## VB2–Si(111) interface
ML-r2SCAN with HSE06 band edges results
remark: this method failed a lab check
Schottky barrier Φn: 0.56 eV

## HfMg2O4 (C2/m, #12), H interstitial, in the growth that favours it most
ML-r2SCAN with HSE06 band edges results
remark: further charges may be stable
defect formation enthalpy with the Fermi energy at midgap: 0.63 eV

## InY (Pm-3m, #221), In and Y on each other's sites, charge: 0
ML-r2SCAN results
site-exchange energy for two neighboring atoms: 1.86 eV

## C6H4N3Cl (P-1, #2)
ML-r2SCAN+rVV10 results
electron band mass: 5.0 m_e

## K2CuMoO4Cl2 (Pnma, #62)
ML-r2SCAN results
electron band mass: 12.6 m_e

## SrTiO3/SrSn0.5Ti0.5O3 on SrTiO3(001)
an ML model of a dielectric-dependent hybrid + SOC results
remark: this method failed a lab check
conduction band lineup (SrSn0.5Ti0.5O3 measured from SrTiO3): 1.23 eV

## NaBSO5 (C2/c, #15), (110) surface
ML-r2SCAN results
ionisation energy: 7.38 eV

## MgAu–InAs(100) interface
ML-r2SCAN with HSE06 band edges results
remark: this method failed a lab check
Schottky barrier Φn: -0.48 eV